## SiGe (001) contacted by Gd3Si5
ML-r2SCAN with HSE06 band edges results
remark: this method failed a lab check; 4f levels left out
n-type barrier height: 0.44 eV

## Ag on 4H-SiC(000-1)
ML-r2SCAN with HSE06 band edges results
remark: this method failed a lab check
n-type barrier height: 1.53 eV

## germanium (001) contacted by MoNi3
ML-r2SCAN with HSE06 band edges results
remark: this method failed a lab check
n-type barrier height: 0.58 eV

## zinc oxide (000-1) contacted by dicobalt silicide
ML-r2SCAN with HSE06 band edges results
remark: this method failed a lab check
n-type barrier height: -0.11 eV

## O-terminated diamond (001) contacted by PdGa
ML-r2SCAN with HSE06 band edges results
remark: this method failed a lab check
n-type barrier height: 3.49 eV

## Nb3Sn on AlSb(110)
ML-r2SCAN with HSE06 band edges results
remark: this method failed a lab check
n-type barrier height: 0.88 eV

## c-BN (001) contacted by rhodium monotelluride
ML-r2SCAN with HSE06 band edges results
remark: this method failed a lab check
n-type barrier height: 3.53 eV

## germanium (111) contacted by HfCo2
ML-r2SCAN with HSE06 band edges results
remark: this method failed a lab check
n-type barrier height: 0.46 eV

## silicon (001) contacted by titanium diboride
ML-r2SCAN with HSE06 band edges results
remark: this method failed a lab check
n-type barrier height: 0.42 eV

## Ca2In on Si(001), with segregated H
ML-r2SCAN with HSE06 band edges results
remark: this method failed a lab check
n-type barrier height: 0.27 eV

## NbRh on GaN(10-10)
ML-r2SCAN with HSE06 band edges results
remark: this method failed a lab check
n-type barrier height: 0.80 eV

## diamond (111) contacted by TaRu
ML-r2SCAN with HSE06 band edges results
remark: this method failed a lab check
n-type barrier height: 4.18 eV

## Er5Ga3 on diamond(110)
ML-r2SCAN with HSE06 band edges results
remark: this method failed a lab check; 4f levels left out
n-type barrier height: 4.21 eV

## β-Ga2O3 (100) contacted by PdCoO2
ML-r2SCAN with HSE06 band edges results
remark: this method failed a lab check
n-type barrier height: 2.09 eV

## AlGaN2 (0001) contacted by Ir2Si
ML-r2SCAN with HSE06 band edges results
remark: this method failed a lab check
n-type barrier height: 2.06 eV

## CuGa2 on Cd2SeTe(001)
ML-r2SCAN with HSE06 band edges results
remark: this method failed a lab check
n-type barrier height: 0.00 eV

## zinc oxide (10-10) contacted by YIn
ML-r2SCAN with HSE06 band edges results
remark: this method failed a lab check
n-type barrier height: -0.31 eV

## Ga2AsP (001) contacted by Sc3Si5
ML-r2SCAN with HSE06 band edges results
remark: this method failed a lab check
n-type barrier height: 0.79 eV

## SiGe (110) contacted by osmium
ML-r2SCAN with HSE06 band edges results
remark: this method failed a lab check
n-type barrier height: 0.57 eV

## silicon (001) contacted by niobium monoxide, with interfacial Y
ML-r2SCAN with HSE06 band edges results
remark: this method failed a lab check
n-type barrier height: 0.33 eV

## zinc oxide (10-10) contacted by IrGa
ML-r2SCAN with HSE06 band edges results
remark: this method failed a lab check
n-type barrier height: -0.04 eV

## silicon (110) contacted by VPd2, with interfacial Y
ML-r2SCAN with HSE06 band edges results
remark: this method failed a lab check
n-type barrier height: 0.49 eV

## silicon (111) contacted by Pt5Ga3
ML-r2SCAN with HSE06 band edges results
remark: this method failed a lab check
n-type barrier height: 0.74 eV

## Hf4CuSi4 on Si(001), with segregated La
ML-r2SCAN with HSE06 band edges results
remark: this method failed a lab check
n-type barrier height: 0.24 eV